ML estimates for materials that may not exist (not simulated directly)

compound, theory, remark, result
β-Al0.75Ga1.25O3/β-Al1.5In0.25Ga0.25O3 heterojunction grown on β-Al1.25In0.25Ga0.5O3(010), an ML model of a dielectric-dependent hybrid + SOC, this method failed a lab check, CBM of β-Al1.5In0.25Ga0.25O3 relative to β-Al0.75Ga1.25O3 0.17 eV
β-Al0.5Ga1.5O3/β-Al1.25Ga0.75O3 heterojunction grown on β-In0.25Ga1.75O3(010), an ML model of a dielectric-dependent hybrid + SOC, this method failed a lab check, CBM of β-Al1.25Ga0.75O3 relative to β-Al0.5Ga1.5O3 0.78 eV
β-Al1.5In0.5O3/β-Al1.25Ga0.75O3 heterojunction grown on β-AlGaO3(−201), an ML model of a dielectric-dependent hybrid + SOC, this method failed a lab check, CBM of β-Al1.25Ga0.75O3 relative to β-Al1.5In0.5O3 0.16 eV
SrSn0.25Ti0.75O3/Ba0.5Ca0.5Sn0.75Ge0.25O3 heterojunction grown on NaTa0.75Nb0.25O3(001), an ML model of a dielectric-dependent hybrid + SOC, this method failed a lab check, CBM of Ba0.5Ca0.5Sn0.75Ge0.25O3 relative to SrSn0.25Ti0.75O3 -0.26 eV
PbZr0.25Ti0.75O3/Ba0.5Sr0.5Hf0.25Ti0.75O3 on NdGaO3(001), an ML model of a dielectric-dependent hybrid + SOC, this method failed a lab check, CBM of Ba0.5Sr0.5Hf0.25Ti0.75O3 relative to PbZr0.25Ti0.75O3 0.11 eV
AgNbO3/KTaO3 on Ba0.5Pb0.5TiO3(001), an ML model of a dielectric-dependent hybrid + SOC, this method failed a lab check, CBM of KTaO3 relative to AgNbO3 0.64 eV
Ba0.5Sr0.5Zr0.25Hf0.75O3/K0.5Ag0.5Nb0.75Sb0.25O3 heterojunction grown on BiScO3(001), an ML model of a dielectric-dependent hybrid + SOC, this method failed a lab check, CBM of K0.5Ag0.5Nb0.75Sb0.25O3 relative to Ba0.5Sr0.5Zr0.25Hf0.75O3 -2.46 eV
La0.5Bi0.5GaO3/BaSn0.25Ge0.75O3 on SrTiO3(001), an ML model of a dielectric-dependent hybrid + SOC, this method failed a lab check, CBM of BaSn0.25Ge0.75O3 relative to La0.5Bi0.5GaO3 -3.07 eV